tetragonal molybdenum monoboride (001) grown on orthorhombic zinc orthostannate (001) [spinel (100)]
functional: ML-r²SCAN+rVV10
interfacial dipole energy: 0.30 eV